{"compound": "Sc4AlSeS2", "space_group": "I-4m2", "method": "ML-r²SCAN", "mean atomic volume [A^3/atom]": 19.4}